These calculated values have been blurred a little, so none is exact

Q: What does approximate HSE06 give for C on O's site next to Mg on Hf's site in HfO2 (space group Pca21) (remark: C_O–Mg_Hf(-2) has rearranged away from the named sites; the host may rearrange around C_O–Mg_Hf(-2))?
A: The (2-/4-) defect level below the bottom of the conduction band is 2.57 eV.

Q: What does approximate HSE06 give for Na on Zn's site next to a vacancy of S in zinc-blende ZnS (space group F-43m)?
A: The (+/-) defect level below the bottom of the conduction band is 1.52 eV.